## ML WSSe (S side down) contacted by Pd(110)
ML-r2SCAN+rVV10 with HSE06 band edges results
remark: this method failed a lab check
electron barrier: 0.89 eV

## ML MoSe<sub>2</sub> contacted by ZrTe<sub>2</sub>
ML-r2SCAN+rVV10 with HSE06 band edges results
remark: this method failed a lab check
electron barrier: 1.16 eV

## ML PtTe<sub>2</sub> contacted by Pd(111)
ML-r2SCAN+rVV10 with HSE06 band edges results
remark: this method failed a lab check
electron barrier: 1.03 eV

## monolayer WS2 on VTe2
ML-r2SCAN+rVV10 with HSE06 band edges results
remark: this method failed a lab check
electron barrier: 1.06 eV

## ML PtS<sub>2</sub> contacted by Co(0001)
ML-r2SCAN+rVV10 with HSE06 band edges results
remark: this method failed a lab check
electron barrier: 1.18 eV

## monolayer InSe on Cu(100)
ML-r2SCAN+rVV10 with HSE06 band edges results
remark: this method failed a lab check
electron barrier: 0.23 eV

## ML TiS<sub>3</sub> contacted by TaSe<sub>2</sub>
ML-r2SCAN+rVV10 with HSE06 band edges results
remark: this method failed a lab check
electron barrier: 0.79 eV

## ML BiOCl contacted by TiSe<sub>2</sub>
ML-r2SCAN+rVV10 with HSE06 band edges results
remark: this method failed a lab check
electron barrier: 0.79 eV

## ML GeS contacted by Au(110)
ML-r2SCAN+rVV10 with HSE06 band edges results
remark: this method failed a lab check
electron barrier: 1.02 eV

## ML antimonene contacted by Ni(110)
ML-r2SCAN+rVV10 with HSE06 band edges results
remark: this method failed a lab check
electron barrier: 0.97 eV

## ML PdS<sub>2</sub> contacted by Pt(100)
ML-r2SCAN+rVV10 with HSE06 band edges results
remark: this method failed a lab check
electron barrier: 0.73 eV

## ML BiOCl contacted by NbC(100)
ML-r2SCAN+rVV10 with HSE06 band edges results
remark: this method failed a lab check
electron barrier: -0.45 eV

## ML Sb<sub>2</sub>Te<sub>3</sub> contacted by VSe<sub>2</sub>
ML-r2SCAN+rVV10 with HSE06 band edges results
remark: this method failed a lab check
electron barrier: 0.42 eV

## monolayer TiS3 on In(101)
ML-r2SCAN+rVV10 with HSE06 band edges results
remark: this method failed a lab check
electron barrier: 0.18 eV

## ML MoSe<sub>2</sub> contacted by AuIn<sub>2</sub>(111)
ML-r2SCAN+rVV10 with HSE06 band edges results
remark: this method failed a lab check
electron barrier: 0.61 eV

## ML GaS contacted by Sn(101)
ML-r2SCAN+rVV10 with HSE06 band edges results
remark: this method failed a lab check
electron barrier: 0.62 eV

## ML SnO contacted by Co(10-10)
ML-r2SCAN+rVV10 with HSE06 band edges results
remark: this method failed a lab check
electron barrier: 1.78 eV

## monolayer phosphorene on TiN(100)
ML-r2SCAN+rVV10 with HSE06 band edges results
remark: this method failed a lab check
electron barrier: 0.11 eV

## ML PtS<sub>2</sub> contacted by TaC(100)
ML-r2SCAN+rVV10 with HSE06 band edges results
remark: this method failed a lab check
electron barrier: 0.75 eV

## ML GeSe contacted by Pt<sub>3</sub>Sn(111)
ML-r2SCAN+rVV10 with HSE06 band edges results
remark: this method failed a lab check
electron barrier: 1.09 eV

## ML WSSe (S side down) contacted by Sn(100)
ML-r2SCAN+rVV10 with HSE06 band edges results
remark: this method failed a lab check
electron barrier: 0.49 eV

## monolayer BiOBr on NbSe2
ML-r2SCAN+rVV10 with HSE06 band edges results
remark: this method failed a lab check
electron barrier: 0.87 eV

## monolayer antimonene on CoSi2(110)
ML-r2SCAN+rVV10 with HSE06 band edges results
remark: this method failed a lab check
electron barrier: 0.84 eV

## monolayer BiOBr on Bi(01-12)
ML-r2SCAN+rVV10 with HSE06 band edges results
remark: this method failed a lab check
electron barrier: -0.34 eV

## ML BiOCl contacted by Ni(111)
ML-r2SCAN+rVV10 with HSE06 band edges results
remark: this method failed a lab check
electron barrier: -0.33 eV

## ML MoS<sub>2</sub> contacted by Cd(0001)
ML-r2SCAN+rVV10 with HSE06 band edges results
remark: this method failed a lab check
electron barrier: 0.23 eV

## ML Bi<sub>2</sub>Se<sub>3</sub> contacted by Tl(0001)
ML-r2SCAN+rVV10 with HSE06 band edges results
remark: this method failed a lab check
electron barrier: -0.89 eV

## ML PtS<sub>2</sub> contacted by ZrSiTe
ML-r2SCAN+rVV10 with HSE06 band edges results
remark: this method failed a lab check
electron barrier: 0.83 eV

## ML Bi<sub>2</sub>Te<sub>3</sub> contacted by RhTe<sub>2</sub>
ML-r2SCAN+rVV10 with HSE06 band edges results
remark: this method failed a lab check
electron barrier: -0.23 eV

## ML GaTe contacted by Ti<sub>3</sub>C<sub>2</sub>Cl<sub>2</sub>
ML-r2SCAN+rVV10 with HSE06 band edges results
remark: this method failed a lab check
electron barrier: 1.04 eV

## ML h-BN contacted by Ca<sub>2</sub>N
ML-r2SCAN+rVV10 with HSE06 band edges results
remark: this method failed a lab check
electron barrier: 1.95 eV

## ML GaSe contacted by 1T-TaS<sub>2</sub>
ML-r2SCAN+rVV10 with HSE06 band edges results
remark: this method failed a lab check
electron barrier: 1.79 eV